Compound	Symmetry	Functional	Shear modulus [GPa]
Ba3H5Br	P-421c	ML-r2SCAN+D4	18.7
CsLa2SiAgO6	Ama2	ML-DFT-r2SCAN	38.8